Estimates, from a fitted model

Table. ML-estimated average atomic volume [Å³].
Ba2B2Ni5, 16.63
Sc0.3Dy0.7Pt, 20.2
YbGd6Mn6Co2Ge5, 19.33
BAu2, 14.01
Sb0.2Bi0.8Se1.01O0.015, 28.8
Sr3Al2Ta6H6O18, 10.86
CsTmHgSe3, 30.4
Mo0.5Ti0.5Te2, 25.5
Y0.95Lu0.05F3, 12.23
CuH16C6Br4O2, 11.89
K2MoO8PTm, 15.74
VF6Li2SeNO5, 12.71
CuI12N2O3F4, 28.7
InSn, 27.0
MnH4S6Br2N2, 18.58
KNbH6, 11.56
Ni2Pt, 12.45
HgSe0.69S0.31, 27.0
Cr3Cu2ClO6 (space group Pnma), 11.64
GdMn12C6, 10.80
Zr2MoO7, 12.61
LuLi3Nb10O28, 11.46
TmAu3Ge0.75Al6.25, 17.73
Cl4F5MoNTe, 21.0